Estimates from a network trained on simulations for real and hypothetical materials.

Task: estimate the ML-DFT-r2SCAN result for LaNiCu (Pmma, No. 51).
Answer: bulk modulus 76 GPa